These calculated values have been blurred a little, so none is exact.

Density functional theory with approximate HSE06 puts the binding energy (positive if they attract) (Fermi level at the conduction band's bottom) for a Ge–N defect pair (GeIn–NO) in cubic indium(III) oxide at 0.52 eV.
The approximate HSE06 number for the top of the highest hop in which the guest moves of O-vacancy-assisted migration of O-site N in polar orthorhombic hafnia (-1 charge state) (remark: The program warned of excitonic_instability at the lowest form or on the highest hop, so an electronic state may not be the lowest; At the highest saddle the closed shell isn't the lowest electronic state; If the spin changes on the way, to 2 unpaired electrons, the barrier in HSE06 could be as low as 3.03 eV) is 3.02 eV.
For the migration barrier (in all three dimensions) of Hf migration by the vacancy mechanism in AlN (P63mc, wurtzite, on Al's site, paired with a vacancy of Al, charge -2), approximate HSE06 yields about 3.0 eV.
Q: What is the approximate r²SCAN migration barrier (in all three dimensions) for Na interstitial migration in tetragonal STO (+1 charge state)? A: 0.74 eV.
The predicted unrelaxed work of separation for the Rh(100)–1L GaSe interface, using approximate r2SCAN+rVV10, is 1.1 J/m².
[approximate r2SCAN+rVV10 with HSE06 band edges] The hole barrier from the lower sheet into the upper for MoSeTe on SnS2 (remark: unreliable, as it has next to no gap; this method failed a lab check: barrier for holes) is about -2.0 eV.
Entry for monolayer ZrS2 on Au(111): approximate r2SCAN+rVV10 unrelaxed work of separation = 0.4 J/m².
Note that the approximate HSE06 binding energy (positive if they attract) (Sr_Zr(-2) + H_i(+1) → Sr_Zr–H_i(-1)) for a Sr–H defect pair (Sr_Zr–H_i) in monoclinic zirconium dioxide is 0.7 eV.
For a F–P defect pair (FC–PSi) in 4H-silicon carbide, we find the approximate HSE06 transition level below conduction band (+1/0) to be 0.61 eV.
The short answer is that the approximate r²SCAN upper bound on the migration barrier (within the (0 1 0) plane) for O-vacancy-assisted migration of O-site F in polar orthorhombic hafnia (+1 charge state) (remark: At the highest saddle the closed shell isn't the lowest electronic state; If the spin changes on the way, to 2 unpaired electrons, the barrier in r2SCAN could be as low as 2.42 eV; If the spin changes on the way, to 2 unpaired electrons, the barrier in HSE06 could be as low as 2.57 eV; In r2SCAN, in the smaller cell, this record's own spin lies at only 1.73 eV at the highest saddle of the path with 2 unpaired electrons) is about 2.86 eV.
In this work, the unrelaxed work of separation for the Hf(0001)–1L TiS3 interface (remark: the sheet didn't stay whole) at the approximate r2SCAN+rVV10 level is about 6.49 J/m².
The approximate HSE06 migration barrier (in all three dimensions) for S-vacancy-assisted migration of S-site Cl in zinc-blende ZnS (+1 charge state) is 2.97 eV.
System: Ar migration by the interstitial mechanism in HfZrO4 (Pc, ordered ferroelectric, charge 0) (remark: r2SCAN's barrier changed by -0.35 eV from the smaller supercell to the larger, so it may not be converged in the cell's size); functional: approximate r²SCAN; migration barrier (along [0 0 1]): about 1.56 eV.
For a system consisting of O as an interstitial at the interface of Si0.5Ge0.5 on Si(110) (1.19×10¹⁴ per cm²) (remark: the alloy is an ordered stand-in), the approximate HSE06 segregation energy (from the interior of Si0.5Ge0.5) is about -0.02 eV.
Estimated binding energy (positive if they attract) (between neutral defects) for Be on Al's site next to Mg on Al's site in wurtzite AlN (P63mc) (approximate HSE06): 0.25 eV.
For a N–Sn defect pair (NO–SnIn) in bixbyite indium(III) oxide (#206) (remark: N_O–Sn_In(+5) has rearranged away from the named sites; the host may rearrange around N_O–Sn_In(+5); N_O–Sn_In(+5) may not be converged), we find the approximate PBE0 metastable transition level above valence band (+5/+4) to be about 0.7 eV.
